Estimated by a model fitted to DFT

film of ZrTe(10-10) on PdS2(001) | estimated r2SCAN+rVV10 (remark: this method failed a lab check: work of separation) | work of interfacial separation: 0.4 J/m2
Fm-3m Co2MnSi(211) on Cmcm CaAg(111) | estimated r2SCAN+rVV10 | work of interfacial separation: 2.5 J/m2
Cmcm ZrSi2(001) on I41md TaP(001) | estimated r2SCAN+rVV10 | work of interfacial separation: 4 J/m2
film of Ba5Ta4O15(0001) on BeS(111)B | estimated r2SCAN+rVV10 | work of interfacial separation: 1.2 J/m2
film of BaSe(100) on LaCuO2(11-20) | estimated r2SCAN+rVV10 | work of interfacial separation: 0.6 J/m2
film of Be(10-10) on IrO2(101) | estimated r2SCAN+rVV10 | work of interfacial separation: 4.3 J/m2
film of Ag2BaS2(0001) on CuGaS2(110) | estimated r2SCAN+rVV10 | work of interfacial separation: 0.7 J/m2
film of RbCaF3(100) on ScPdSb(110) | estimated r2SCAN+rVV10 | work of interfacial separation: 0.9 J/m2
film of ZrGe2(010) on Ti8C5(01-12) | estimated r2SCAN+rVV10 | work of interfacial separation: 2.9 J/m2
film of YbHg(110) on CaAg(010) | estimated r2SCAN+rVV10 | work of interfacial separation: 1.3 J/m2
film of cubic CdS(110) on CaMg2Bi2(0001) | estimated r2SCAN+rVV10 | work of interfacial separation: 0.9 J/m2
film of HfS2(0001) on BaGeO3(001) | estimated r2SCAN+rVV10 | work of interfacial separation: 0.3 J/m2
Pnma Cr3C2(101) on Fm-3m Ir(100) | estimated r2SCAN+rVV10 | work of interfacial separation: 5.6 J/m2
Pm-3n Nb3Pt(100) on Pm-3m BaNbO3(100) | estimated r2SCAN+rVV10 | work of interfacial separation: 2.7 J/m2
film of Ag(100) on Rb2CaH4(001) | estimated r2SCAN+rVV10 (remark: this method failed a lab check: work of separation) | work of interfacial separation: 0.5 J/m2
Fm-3m NbC(100) on Pbcn FeAl3Si2(110) | estimated r2SCAN+rVV10 | work of interfacial separation: 2.5 J/m2
film of Ti2InN(0001) on cubic BN(100) | estimated r2SCAN+rVV10 (remark: this method failed a lab check: work of separation) | work of interfacial separation: 5.5 J/m2
film of Ag2F(01-11) on ScF3(110) | estimated r2SCAN+rVV10 (remark: this method failed a lab check: work of separation) | work of interfacial separation: 0.5 J/m2
film of Ba2Nb5O9(001) on ScAl3(100) | estimated r2SCAN+rVV10 | work of interfacial separation: 1.8 J/m2
film of WC(11-20) on KI(100) | estimated r2SCAN+rVV10 (remark: this method failed a lab check: work of separation) | work of interfacial separation: 0.7 J/m2
film of Sr2NI(11-20) on Ge(111) | estimated r2SCAN+rVV10 | work of interfacial separation: 1.2 J/m2
film of VIr3(100) on Co2AlSi2(01-11) | estimated r2SCAN+rVV10 | work of interfacial separation: 5.6 J/m2
film of GaO2H(100) on PbSe(111) | estimated r2SCAN+rVV10 | work of interfacial separation: 0.3 J/m2
film of Nb(110) on MgBr2(0001) | estimated r2SCAN+rVV10 (remark: this method failed a lab check: work of separation) | work of interfacial separation: 0.3 J/m2